Machine-learning estimates, not calculations

alpha-quartz SiO2 (space group P3221), Al on Si's site next to interstitial Fe by ML-predicted DFT-HSE06 → binding energy (positive if they attract) (Al_Si(-1) + Fe_i(0) → Al_Si–Fe_i(-1)) 0.21 eV
CuAu-I ordered In0.5Ga0.5As (space group P-4m2, #115), Ti_In-Lu_Ga, alloy with ordered site occupancy by ML-predicted DFT-HSE06 → binding energy (positive if they attract) (between neutral defects) 0.08 eV
zincblende Si0.5Ge0.5, Sn_Ge-Cr_Si, alloy with ordered site occupancy by ML-DFT-HSE06 → binding energy (positive if they attract) (Cr_Si(+1) + Sn_Ge(0) → Cr_Si–Sn_Ge(+1)) 0.19 eV
monoclinic ZrO2 (space group P21/c, #14), Be_i-F_O by surrogate DFT-HSE06 → binding energy (positive if they attract) (Fermi level at mid-gap) -0.36 eV
beta-Si3N4 (space group P63/m), C on Si's site next to Zr on Si's site by surrogate DFT-HSE06 → binding energy (positive if they attract) (Fermi level at the valence band's top) 1.03 eV
diamond cubic Si (space group Fd-3m, #227), Be_i-Ge_Si by ML-DFT-HSE06 → binding energy (positive if they attract) (Ge_Si(0) + Be_i(0) → Ge_Si–Be_i(0)) 0.09 eV
ordered Hf0.5Zr0.5O2 (space group Pc, #7), V_Hf-Ca_Zr, alloy with ordered site occupancy by ML-predicted DFT-HSE06 → binding energy (positive if they attract) (Fermi level at the host's own trapped hole's level) 1.41 eV
corundum (Al2O3), Sc_Al-F_O by estimated DFT-HSE06 → binding energy (positive if they attract) (F_O(+1) + Sc_Al(0) → F_O–Sc_Al(+1)) 0.18 eV